Within ML-r²SCAN, tetragonal Na2CuW2O8 in P42/m is found to have a magnetic moment of 0.001 μB per atom. orthorhombic LuGaSi in Imma was studied in ML-r²SCAN, where its least unscreened plasma energy over polarisations equals 3.36 eV. Sn(100)/rhenium trioxide-type ReO3(110) was studied in ML-r2SCAN+rVV10, where its spacing equals 1.94 Å. Within ML-r²SCAN, tetragonal Zr10TaGa2Te2C6 in P4/mmm is found to have an absorption of a small sphere in water (700 to 1350 nm) of 5.41 μm²/μm³.